Properties predicted by machine learning for possibly hypothetical materials (not calculations).

ML-r²SCAN run on ZnMgSi₂O₆ (Pbca) finished: me* = 0.44 m₀
ML-r²SCAN+U run on Co₂Ba₂FrF₉ (R3m) finished: predicted Eg = 3.99 eV
ML-r²SCAN+rVV10 run on PtBi₃Ag₃K₂Se₉ (C2/m) finished: hole mass = 0.57 m₀
ML-r²SCAN run on GaPt₃Sr₂Si₄ (P-4m2) finished: Drude plasma frequency = 4.92 eV
ML-r²SCAN run on Nb3Ir on amorphous HfO2 (remark: a learned potential made the glass) finished: unrelaxed Wad = 3.10 J/m2
ML-r²SCAN run on Zn₅RuSc₆ (Cmmm) finished: predicted Eg = 0.00 eV
ML-r²SCAN run on largely disordered LuW gate on a-ZrO₂ (remark: a learned potential made the glass) finished: unrelaxed Wad = 4.92 J/m2
ML-r²SCAN and r²SCAN+rVV10 run on Bi₃AsTe₃ (P2₁/m) finished: electronic part of the relative permittivity (εel) = 31.7
ML-r²SCAN+rVV10 run on K4Mn4Te7Au (Fmmm) finished: me* = 1.20 m₀
ML-r²SCAN+rVV10 run on two-layer LiCrI₄O₁₂ (remark: this method failed a lab check) finished: work of separation = 0.732 J/m2
ML-HSE06 + spin-orbit coupling run on GaSb₀.₃₇₅As₀.₆₂₅–AlSb₀.₅₆₂₅P₀.₄₃₇₅ heterointerface, pseudomorphic on In₀.₂₅Al₀.₇₅As(001) (remark: this method failed a lab check) finished: barrier height for holes going from GaAs₀.₆₂₅Sb₀.₃₇₅ to AlP₀.₄₃₇₅Sb₀.₅₆₂₅ = 0.40 eV
ML-r²SCAN+rVV10 run on Ag16Sn7ReTe8S16 (Fmm2), (100) surface finished: surface energy γ = 0.44 J/m2